compound & space group & case & functional & remark & energy of formation for net charge -1 with the electron chemical potential at the VBM [eV] \\
\hline
MgSiAs2 & I-42d & interstitial H, in the growth that favours it most & ML-r2SCAN with HSE06 band edges & further charges may be stable & 2.89 \\
BaTe$_{2}$ & I4/mcm & substitutional O impurity at the Te site, at the defect's most favorable μ limit & ML-r2SCAN+rVV10 with HSE06 band edges & further charges may be stable & 2.47 \\
Cu$_{2}$ZnSnSe$_{2}$S$_{2}$ & C2 & substitutional N impurity at the S site, at the defect's most favorable μ limit & ML-r2SCAN with HSE06 band edges & further charges may be stable & 3.19 \\
ZnSiAs$_{2}$ & I$\bar{4}$2d & substitutional O impurity at the Si site, at the defect's most favorable μ limit & ML-r2SCAN with HSE06 band edges & further charges may be stable & 3.94 \\